Machine-learning estimates for possibly hypothetical materials (not first-principles results):

According to ML-r2SCAN, LiMg2Pd3 in P4/mmm has a bulk modulus B of 95 GPa.
According to ML-r2SCAN, a single yttrium impurity atom in rhodium (Rh) in Fm-3m, cubic has an E_sol relative to the pure solute element of -1.12 eV.
At the ML-r2SCAN level, CdBe2MgCa4O8 in Cmc2_1, orthorhombic (remark: without LO-TO splitting) shows a highest phonon wavenumber at q = 0 (without LO–TO splitting) of 817 cm⁻¹.
At the ML-r2SCAN level, the (101) surface of TbNi3Si2 in Imma shows a WF of 4.01 eV.
At the ML-RPBE level, a CuCo2Y2(100) slab in Immm, orthorhombic shows an energy of adsorption of CH3 (GGA-RPBE) of 0.25 eV.
At the ML-r2SCAN+rVV10 level, Ir (111) bonded to NbB (010) (remark: this method failed a lab check) shows an ideal work of separation of 5.44 J m-2.
According to ML-PBEsol, the (001) surface of Nb2SiB2 in Pmmn has a WF of 4.98 eV.
At the ML-r2SCAN+rVV10 level, ZnNb2AsSn3 in Pm, monoclinic shows a rigidity modulus of 63 GPa.
According to ML-r2SCAN+rVV10, cadmium selenide (CdSe) in P4/nmm, tetragonal has a bulk modulus B of 30.8 GPa.
At the ML-r2SCAN with hybrid band edges level, a-P0.8Si0.2O2.06N0.23 on Si3Ge (remark: a learned potential made the glass; this method failed a lab check) shows a conduction band discontinuity (P0.8Si0.2O2.06N0.23 relative to Si3Ge) of 3.83 eV.
At the ML-r2SCAN level, TiGa2O5 in P1, triclinic shows an ion-clamped dielectric constant of 4.44.
At the ML-r2SCAN+rVV10 level, monolayer GaTe contacted by W (110) shows an ideal work of separation (unrelaxed) of 1.35 J m-2.
At the ML-r2SCAN+rVV10 level, amorphous Si48B24P16Ge12 oxide (remark: a learned potential made the glass) shows a formation energy per atom (E_form) of -2.59 eV per atom.
At the ML-r2SCAN+rVV10 level, amorphous Si56B29Al15 oxynitride with 42% N (remark: a learned potential made the glass) shows a formation energy per atom (E_form) of -2.02 eV per atom.
At the ML-r2SCAN+U level, IrMnCr2O8 in Cmmm, orthorhombic shows a predicted energy band gap of 0.00 eV.
At the ML-r2SCAN with HSE06 band edges level, Mn on Ga's site in SrGa2O4 in P21/c (remark: further charges may be stable) shows a (-1/0) charge transition level above the VBM of 3.69 eV.
According to ML-r2SCAN, a ZnScPO4(001) slab in P2_1, monoclinic (from the bulk band edges) has an ionization potential (IP) of 6.09 eV.
According to ML-r2SCAN with HSE06 band edges, c-BN (001) covered by Nb3In (remark: this method failed a lab check) has a Schottky barrier to the conduction band of 3.42 eV.
According to ML-RPBE, a LaBaC4(100) slab in C2/m, monoclinic has a RPBE adsorption energy of H of 0.12 eV.
According to ML-r2SCAN, a-Zr0.76Hf0.19Mg0.05ON0.64 (remark: a learned potential made the glass) has a static k value of 27.3.
At the ML-r2SCAN level, Ca3Ta on a-Al2O3 (remark: a learned potential made the glass) shows a work of separation W_sep without relaxation of 2.85 J m-2.
At the ML-HSE06 level, Nb2Ti4C3S3 in C2/c, monoclinic shows a predicted energy band gap of 0.00 eV.
According to ML-r2SCAN with HSE06 band edges, Al incorporated on the Ge sublattice (AlGe) in melilite-type MgBa2Ge2O7 (remark: further charges may be stable) has a (-1/0) charge transition level above the VBM of 1.70 eV.
According to ML-r2SCAN+rVV10, an InK3Sb2(001) slab in P2_1/c, monoclinic has an ionization potential (IP) of 2.87 eV.